# Properties predicted by machine learning for real and hypothetical materials (not simulated directly)

When Na₃RhH₄ [Cmcm] is calculated with ML-r²SCAN, the effective mass of electrons is 0.4 m₀. We ran ML-r²SCAN+U on Mn₂TiO₆ [C2/m] and found that its formation energy is -2.3 eV atom⁻¹. We ran ML-r²SCAN on Ca4SbAsTe [Pmc21] and found that its ion-clamped dielectric constant is 7.7. When amorphous Al₀.₈₄Hf₀.₁₂Ta₀.₀₄Ox is calculated with ML-r²SCAN with HSE06's shift (remark: a learned potential made the glass; this method failed a lab check), the predicted optical band gap (Tauc) is 5.6 eV. We ran ML-r²SCAN+rVV10, from the Fermi surface on AuZn [Pm-3m] and found that its direction-averaged plasma frequency is 9.7 eV. When YCuF₄ [P4/nbm] is calculated with ML-r²SCAN, the hole mass is 15 m₀. When PtTe₂/ML WS₂ is calculated with ML-r²SCAN+rVV10, the unrelaxed work of separation W_sep is 0.3 J/m^2. When a (215)-oriented surface of Fe₂ReAl [P4/mmm] is calculated with ML-r²SCAN, the work function is 4.4 eV. When LiLa2SbO6 [P21/c] is calculated with ML-r²SCAN, the low-frequency dielectric constant is 22. When Ba₄Ga₂PaSbO₁₂ [P2₁/c] is calculated with ML-r²SCAN, the shear modulus is 62 GPa. When Ca₃LaIn₄ [R3̄m] is calculated with ML-r²SCAN+rVV10, the shear modulus is 23 GPa. When Ta₁₂Zn₅C₁₆N₂ [P3m1] is calculated with ML-r²SCAN, the shear modulus is 159 GPa. When Sc₂HfRh₃ [Cmmm] is calculated with ML-r²SCAN, the shear modulus is 37 GPa. We ran ML-r²SCAN on a LaSi/β-Ga₂O₃ (2̄01) Schottky contact and found that its interface energy E_int is -4.3 J/m^2. When a La₂Sn₅/GaAs (110) Schottky contact is calculated with ML-r²SCAN, the interface energy E_int is 0.2 J/m^2. We ran ML-r²SCAN on Mg₈Au₂In₃ [Cmmm] and found that its shear modulus is 22 GPa. We ran ML-r²SCAN on amorphous Al80Hf17W3 oxide (remark: a learned potential made the glass) and found that its static dielectric constant is 11. When amorphous Ge₀.₄₆As₀.₂₈Se₀.₂₆ is calculated with ML-r²SCAN+rVV10 (remark: a learned potential made the glass), the formation energy per atom is 0.0 eV atom⁻¹. When a Re₃Mo/a-HfO₂ stack is calculated with ML-r²SCAN (remark: a learned potential made the glass), the unrelaxed work of separation is 2.8 J/m^2. When InAs/Al0.6875Ga0.3125Sb on In0.375Al0.625As(001) is calculated with ML-HSE06 + spin-orbit coupling (remark: this method failed a lab check), the valence band offset Ev(InAs) − Ev(Al₀.₆₈₇₅Ga₀.₃₁₂₅Sb) is -0.5 eV. When amorphous Si79Ba21 oxynitride with 14% N is calculated with ML-r²SCAN (remark: a learned potential made the glass), the static dielectric constant is 7.3. We ran ML-HSE06 + spin-orbit coupling on In0.1875Al0.8125Sb/In0.25Al0.75As0.25Sb0.75 on GaSb(001) (remark: this method failed a lab check) and found that its conduction band offset Ec(In₀.₂₅Al₀.₇₅As₀.₂₅Sb₀.₇₅) − Ec(In₀.₁₈₇₅Al₀.₈₁₂₅Sb) is 0.0 eV. We ran ML-HSE06 + spin-orbit coupling on the In₀.₁₈₇₅Ga₀.₈₁₂₅Sb/In₀.₈₁₂₅Al₀.₁₈₇₅As interface, strained to In₀.₈₇₅Al₀.₁₂₅As (001) (remark: this method failed a lab check) and found that its valence band offset Ev(In₀.₁₈₇₅Ga₀.₈₁₂₅Sb) − Ev(In₀.₈₁₂₅Al₀.₁₈₇₅As) is 0.8 eV. We ran ML-r²SCAN on amorphous Al75Li10Si10Zr5 oxide (remark: a learned potential made the glass) and found that its static dielectric constant is 8. We ran ML-HSE on MgAl2Se4 [R-3] and found that its predicted VBM–CBM gap is 3.1 eV. When a (001)-oriented surface of BaFe₂As₂ [I4/mmm] is calculated with ML-r²SCAN, the work function is 1.4 eV. We ran ML-PBEsol+U on RaCa2Pt3S6 [P-1] and found that its ion-clamped dielectric constant is 7.7. When Co4MnS8 [C2/m] is calculated with ML-r²SCAN+rVV10, the compression modulus is 78 GPa. We ran ML-HSE on C₁₄H₂₀O₈ [C2] and found that its predicted VBM–CBM gap is 6.0 eV. We ran ML-r²SCAN+D3 on amorphous S42Ge22Te31Se5 (remark: a learned potential made the glass) and found that its predicted electronic gap not counting tail states is 1.5 eV. When fluorine vacancy diffusion in CeZrF₇ [P2₁] (ion charge: -1, path: the easiest) is calculated with ML-HSE06 on a learned potential's paths, the migration energy barrier is 0.3 eV. When the NaSbO₃/LaScO₃ interface, strained to LSAT (001) is calculated with an ML model of a dielectric-dependent hybrid + spin-orbit coupling (remark: this method failed a lab check), the conduction band offset Ec(LaScO₃) − Ec(NaSbO₃) is 3.5 eV.